# Approximate values from a learned model for real and hypothetical materials (not simulated directly)

Calculations on cuprous ferrite (Pna21) with ML-r2SCAN+U shifted to the HSE06 gap yield a real part of the complex refractive index at 589 nm of 3.14.

With ML-r2SCAN+rVV10 with HSE06 band edges, we obtain for hexagonal yttrium disilicide (11-20) deposited on arsenic triselenide (010), coincidence cell 2 (remark: this method failed a lab check) a hole barrier height of 1.16 eV.